Machine-learning estimates, not calculations

compound	functional	remark	work of separation [J/m2]
film of orthorhombic CaTi₂O₄(001) on tetragonal CrO₂(110)	estimated r2SCAN+rVV10	-	2.6
film of orthorhombic Cu₂GeTe₃(101) on cubic Xe(111)	estimated r2SCAN+rVV10	this method failed a lab check: work of separation	0.2
P63/mmc Hf(10-10) on I4/mmm ZrAl3(001)	estimated r2SCAN+rVV10	-	3.4
film of hexagonal MnSb(10-10) on cubic CoAl(110)	estimated r2SCAN+rVV10	-	2.6
Fm-3m YH2(110) on R32 Ni3Se2(10-11)	estimated r2SCAN+rVV10	-	1.6
Hf(0001) on a Ti-terminated Ti₂AlN(0001) substrate	estimated r2SCAN+rVV10	this method has passed no lab check, and failed one on pairs that react	4.4
film of cubic VN(100) on tetragonal BPO₄(100)	estimated r2SCAN+rVV10	this method failed a lab check: work of separation	0.5
film of 413 MAX phase AlTi₄N₃(0001) on orthorhombic SrSn(001)	estimated r2SCAN+rVV10	-	2.1
film of trirutile-type Bi₂MgO₆(110) on rhombohedral AgInO₂(01-12)	estimated r2SCAN+rVV10	-	1.8
Pm-3n V3Si(100) on Immm K2PtS2(001)	estimated r2SCAN+rVV10	this method failed a lab check: work of separation	0.7
film of cubic YZn(100) on cubic ScAl₃(100)	estimated r2SCAN+rVV10	-	2.6
Pt3Sn(111) on TiSi2(111) (C54 structure)	estimated r2SCAN+rVV10	this method has passed no lab check, and failed one on pairs that react	3